Estimates for ideal, clean interfaces

Task: estimate the ML-estimated r²SCAN+rVV10 result for P-3m1 SnS2(0001) on P63/mmc LiO(10-10).
Answer: interface separation energy 0.3 J/m^2

Q: What does ML-estimated r²SCAN+rVV10 give for Pnma SrNbO3(010) on Pnnm OsP2(101) (remark: this method failed a lab check: work of separation)?
A: The interface separation energy is 2.2 J/m^2.

Q: What does ML-estimated r²SCAN+rVV10 give for ScRh3(100) with a Ni3P(100) overlayer?
A: The interface separation energy is 3.9 J/m^2.

Q: What does ML-estimated r²SCAN+rVV10 give for Nb(110) on top of Si3N4(0001) (β-silicon nitride type) (remark: this method failed its lab check)?
A: The work of interfacial separation per unit area is 3.4 J/m^2.

Task: estimate the ML-estimated r²SCAN+rVV10 result for RuO2(110) with an Ag(100) overlayer.
Answer: interface separation energy 1.5 J/m^2

Q: What does ML-estimated r²SCAN+rVV10 give for Hf(0001) on VSi-ended V3Si(001) (A15 structure) (remark: this method has passed no lab check, and failed one on pairs that react)?
A: The work of interfacial separation per unit area is 4.3 J/m^2.

Q: What does ML-estimated r²SCAN+rVV10 give for NbAs2(20-1) with a PtCoO2(01-12) overlayer?
A: The interface separation energy is 1.8 J/m^2.

Q: What does ML-estimated r²SCAN+rVV10 give for AgScO2(11-20) with a ZnSiO3(100) overlayer?
A: The interface separation energy is 1.5 J/m^2.

Q: What does ML-estimated r²SCAN+rVV10 give for Cmcm ScGe(111) on Pnma Sr2Sn(100) (remark: this method failed a lab check: work of separation)?
A: The interface separation energy is 1 J/m^2.

Task: estimate the ML-estimated r²SCAN+rVV10 result for ScPdSb(100) with a ZrC(100) overlayer (remark: this method failed a lab check: work of separation).
Answer: interface separation energy 1.4 J/m^2

Task: estimate the ML-estimated r²SCAN+rVV10 result for Ti8Se3(20-1) with a TiSi2(001) [Cmcm] overlayer.
Answer: interface separation energy 3.6 J/m^2

Q: What does ML-estimated r²SCAN+rVV10 give for Mg2Sn(111) with a BaTe3(101) overlayer?
A: The interface separation energy is 0.8 J/m^2.